Calculated results with some random noise added

At the approximate DFT-HSE06 level, the complex formed by a C substitutional on B and a C substitutional on B (C_B–C_B) in h-BN shows a trap level Et − Ev (0/-) of 5.71 eV.

According to approximate DFT-HSE06, the complex formed by interstitial C and a P substitutional on Si (C_i–P_Si) in 4H-SiC [P6_3mc] has a trap level Et − Ev (0/-) of 1.91 eV.

At the approximate DFT-HSE06 level, the complex formed by a Ge substitutional on Al and a F substitutional on O (Ge_Al–F_O) in sapphire (Al2O3) (remark: some electrons of F_O–Ge_Al(-3) may be the host's own; some electrons of F_O–Ge_Al(-4) may be the host's own) shows a trap level Et − Ev (3-/4-) of 7.91 eV.

According to approximate DFT-HSE06, Ga on Hf's site next to Sc on Hf's site in HfZrO4 [Pc] (an ordered alloy) (remark: Ga_Hf–Sc_Hf(-4) can rearrange into a lower defect; some electrons of Ga_Hf–Sc_Hf(-4) may be the host's own; the host may rearrange around Ga_Hf–Sc_Hf(-4)) has a trap level Et − Ev (2-/4-) of 5.54 eV.

At the approximate DFT-HSE06 level, the complex formed by a N substitutional on O and an Al substitutional on Hf (N_O–Al_Hf) in monoclinic HfO2 [P2_1/c] shows a trap level Et − Ev (2+/2-) of 2.77 eV.

According to approximate DFT-HSE06, the complex formed by F at an interstitial site and a Si substitutional on Ga (F_i–Si_Ga) in wurtzite GaN [P6_3mc] (remark: Si_Ga–F_i(+2) can rearrange into a lower defect) has a trap level Et − Ev (2+/0) of 0.33 eV.

At the approximate DFT-HSE06 level, the complex formed by a S substitutional on O and a Ge substitutional on Ga (S_O–Ge_Ga) in beta-Ga2O3 (remark: Ge_Ga–S_O(+5) may not be converged; the host may rearrange around Ge_Ga–S_O(+5)) shows a trap level Et − Ev (5+/3+) of 1.18 eV.

According to approximate DFT-HSE06, Be on C's site next to a vacancy of C in C [Fd-3m] (remark: Be_C–v_C(-3) may not be converged) has a trap level Et − Ev (2-/3-) of 5.36 eV.

At the approximate DFT-HSE06 level, the complex formed by a Ti substitutional on Al and a Sc substitutional on Al (Ti_Al–Sc_Al) in wurtzite AlN shows a trap level Et − Ev (+/0) of 3.97 eV.

At the approximate DFT-HSE06 level, the complex formed by an Y substitutional on Ge and a N substitutional on O (Y_Ge–N_O) in quartz-type GeO2 (remark: N_O–Y_Ge(+3) can rearrange into a lower defect; N_O–Y_Ge(+3) may not be converged; N_O–Y_Ge can rearrange into a lower defect; the host may rearrange around N_O–Y_Ge(+2); a lower state of N_O–Y_Ge(+3) may be missing) shows a trap level Et − Ev (3+/2+) of 0.01 eV.

At the approximate DFT-HSE06 level, C on O's site in hexagonal La2O3 [P-3m1] (remark: the host may rearrange around C_O(+4); the host may rearrange around C_O(+2)) shows a trap level Et − Ev (4+/2+) of 2.54 eV.

According to approximate DFT-HSE06, the complex formed by a N substitutional on O and a F substitutional on O (N_O–F_O) in MgO [Fm-3m] has a trap level Et − Ev (+/0) of 1.59 eV.

At the approximate DFT-HSE06 level, the O vacancy (V_O) in cassiterite (SnO2) shows a trap level Et − Ev (2+/+) of 2.28 eV.